{"compound": "Nb(110) on Mo-ended MoC(0001)", "method": "ML-r²SCAN+rVV10", "remark": "this method failed a lab check", "interfacial work of separation [J m⁻²]": 4.95}
{"compound": "interface of CdSTe (62.5% Te) with CdMgTe (75% Cd), coherently strained to (001)-oriented CdS0.375Te0.625", "method": "ML-HSE06 + SOC", "remark": "this method failed a lab check", "ΔEc (Cd0.75Mg0.25Te relative to CdS0.375Te0.625) [eV]": 0.59}